barium copper gallium phosphide BaCuGaP2 [C2/m], (001) surface by ML-r2SCAN => ionization energy 2.1 eV
I-42d CdGeAs2(101) on R-3 ZnSnF6(01-12) by ML-r2SCAN+rVV10 (remark: this method failed a lab check) => work of separation 0.3 J/m²
non-crystalline Ge0.71Al0.29O1.855 by ML-HSE06 (remark: a learned potential made the glass) => predicted gap with tail states 4.7 eV
Ga0.625In0.375As/In0.1875Al0.8125As0.4375P0.5625 heterojunction grown on GaP0.625Sb0.375(001) by ML-HSE06 + SOC (remark: this method failed a lab check) => hole barrier from the first layer into the second 0.8 eV
LiLaYMgAl10 [Cm] by ML-r2SCAN => predicted band gap 0.0 eV
HfTeSe [P21/m], neutral Se vacancy, Se-rich by ML-r2SCAN+rVV10 => formation energy 3.8 eV
GaN(000-1)/Mo3Si interface by ML-r2SCAN => interface energy 1.8 J/m²
TaSi on amorphous HfSiO4 with 2 O/nm² between them by ML-r2SCAN (remark: a learned potential made the glass) => unrelaxed work of separation 1.5 J/m²
Ge0.78125Si0.21875/Sn0.03125Si0.96875 heterojunction grown on Ge(001) by ML-HSE06 + SOC (remark: this method failed a lab check) => electron barrier from the first layer into the second -0.7 eV
ML BiOI/TaS2 by ML-r2SCAN+rVV10 with HSE06 band edges (remark: this method failed a lab check) => electron barrier 1.2 eV
zinc manganese aluminum selenide ZnMnAl4Se8 [C2], (001) surface by ML-r2SCAN => surface energy 0.6 J/m2
zinc manganese chromium oxide Zn7MnCr8O32 [P-1] by ML-r2SCAN+U => bulk modulus 77 GPa
CaHI in bilayer form by ML-r2SCAN+rVV10 (remark: this method failed a lab check) => work of separation 0.23 J/m²
amorphous Ta50Hf37B13 oxynitride with 41% N by ML-r2SCAN with HSE06's shift (remark: a learned potential made the glass; this method failed a lab check) => predicted Tauc gap 3.3 eV
AgLi2AsS4 [I-42m], lithium monovacancy by ML-HSE06 (remark: further charges may be stable) => transition level above valence band (0/-1) 0.4 eV
Sr2GdSbO6 (10-14) surface [R-3], from the bulk band edges by ML-HSE06 => ionization energy 7.1 eV